Estimates for ideal, clean interfaces

P63/mmc Ta4AlC3(0001) on F-43m GaN(100)
functional: estimated r2SCAN+rVV10
remark: this method failed a lab check: work of separation
work of separation: 5.29 J/m²

Fd-3m YIr2(110) on Cmc21 Si2N2O(110)
functional: estimated r2SCAN+rVV10
remark: this method failed a lab check: work of separation
work of separation: 2.44 J/m²